Estimated by a model fitted to DFT

ML-predicted HSE06 predicts that C_O-In_Cu in Cu2O (Pn-3m, cubic) (remark: shallow levels aren't counted) has an acceptor ionization energy (0/−) of 1.48 eV. ML-predicted HSE06 gives Sn_Si-Fe_i in diamond cubic Si an association energy for neutral defects (positive if bound) of -0.01 eV. ML-HSE06 gives Li_La-O_i in A-La2O3 an association energy for Li_La⁰ + O_i⁰ → (Li_La–O_i)⁰ (positive if bound) of 0.98 eV. ML-predicted HSE06 predicts that migration of the arsenic interstitial in zincblende ZnTe (q = 0) has a migration barrier of 0.43 eV. ML-r2SCAN predicts that migration of the iron interstitial in monoclinic HfO2 (q = +3) has a migration barrier of 3.25 eV. estimated HSE06 gives Ge_Hf-La_Hf in ordered Hf0.5Zr0.5O2 (Pc, monoclinic) (atomically ordered alloy) an association energy for Ge_Hf⁺ + La_Hf⁰ → (Ge_Hf–La_Hf)⁺ (positive if bound) of 0.6 eV. ML-HSE06 predicts that Ga on N's site next to Ge on Al's site in wurtzite AlN (P63mc) has an association energy for EF at midgap (positive if bound) of 0.8 eV. estimated HSE06 predicts that B_Y-F_O in bixbyite Y2O3 (remark: shallow levels aren't counted) has a (−/2−) defect level above the top of the valence band of 5.45 eV. ML-estimated HSE06 gives Ga_Sc-Si_Sc in bixbyite Sc2O3 (remark: shallow levels aren't counted) a (+/−) defect level above the top of the valence band of 4.91 eV. ML-estimated HSE06 gives B_W-O_S in 2H-WS2 an association energy for B_W⁰ + O_S⁰ → (B_W–O_S)⁰ (positive if bound) of 0.16 eV. ML-HSE06 predicts that K on Ge's site next to a vacancy of Ge in diamond-cubic Ge (Fd-3m) has an association energy for neutral defects (positive if bound) of 3.77 eV. ML-predicted HSE06 predicts that La on Ti's site next to Nb on Ti's site in rutile TiO2 (P42/mnm) (remark: shallow levels aren't counted) has a (2+/+) defect level above the top of the valence band of 0.35 eV. surrogate HSE06 predicts that P on C's site next to interstitial vanadium (V, which isn't a vacancy) in 4H-SiC (P63mc) (remark: shallow levels aren't counted) has a (2+/+) defect level above the top of the valence band of 1.85 eV. ML-r2SCAN gives Se migration by the vacancy mechanism in NiSi (Pnma) (orthorhombic, on Ni's site, paired with a vacancy of Ni) a migration barrier of 2.33 eV. estimated HSE06 predicts that B_Ga-W_Ga in wurtzite GaN has an association energy for B_Ga⁰ + W_Ga³⁺ → (B_Ga–W_Ga)³⁺ (positive if bound) of 0.31 eV. surrogate HSE06 gives Zn on Ga's site next to interstitial Ni in beta-Ga2O3 (C2/m) an association energy for Zn_Ga⁻ + Ni_i⁰ → (Zn_Ga–Ni_i)⁻ (positive if bound) of 0.39 eV. estimated HSE06 gives V_O-V_O in baddeleyite (ZrO2) an association energy for V_O⁰ + V_O⁺ → (V_O–V_O)⁺ (positive if bound) of 0.2 eV. estimated HSE06 predicts that Si on Al's site next to Sn on Al's site in θ-Al2O3 (C2/m) has an association energy for Si_Al⁺ + Sn_Al⁺ → (Si_Al–Sn_Al)²⁺ (positive if bound) of -0.48 eV. ML-predicted HSE06 gives Be_Si-Re_Si in hafnon (HfSiO4) an association energy for Be_Si⁻ + Re_Si³⁺ → (Be_Si–Re_Si)²⁺ (positive if bound) of 1.15 eV. surrogate HSE06 gives migration of the boron interstitial in bulk 2H-WSe2 (q = -1) a migration barrier of 1.23 eV. ML-predicted HSE06 gives Cl_C-Ge_C in C (Fd-3m, cubic) (remark: shallow levels aren't counted) a (+/0) defect level above the top of the valence band of 3.4 eV. estimated HSE06 predicts that migration of the germanium interstitial in zincblende BN (q = +1) has a migration barrier of 2.29 eV. ML-estimated HSE06 gives W_Zn-V_Se in cubic ZnSe (remark: shallow levels aren't counted) a (4+/3+) defect level above the top of the valence band of 0.12 eV. estimated HSE06 predicts that Sn_Zn-Co_i in wurtzite ZnO (P6_3mc, hexagonal) has an association energy for EF at midgap (positive if bound) of -1.12 eV. estimated r2SCAN predicts that migration of the vanadium interstitial in ordered crystalline ZnGaInO4 (q = +5) has a migration barrier of 1.67 eV. ML-estimated HSE06 gives Sr_Si-H_i in β-Si3N4 (P6_3/m, hexagonal) an association energy for neutral defects (positive if bound) of 4.33 eV. ML-estimated HSE06 gives Mn_Ge-N_O in α-quartz GeO2 (remark: shallow levels aren't counted) a (3+/2+) defect level above the top of the valence band of 0.57 eV. estimated HSE06 predicts that C_In-V_P in zincblende InP (remark: shallow levels aren't counted) has a (+/0) defect level above the top of the valence band of 0.91 eV. estimated r2SCAN predicts that Ga migration by the interstitial mechanism in AlAs (F-43m) (zinc-blende, charge +1) has a migration barrier of 1.2 eV. ML-HSE06 gives Te on As's site next to interstitial C in zinc-blende GaAs (F-43m) (remark: shallow levels aren't counted) an acceptor ionization energy (0/−) of 1.29 eV. surrogate HSE06 predicts that V_In-mediated K_In diffusion in bixbyite In2O3 (q = -5) has a migration barrier of 2.24 eV. estimated HSE06 gives Lu on Sn's site next to Zr on Sn's site in rutile SnO2 (P42/mnm) an association energy for EF at the VBM (positive if bound) of 0.33 eV.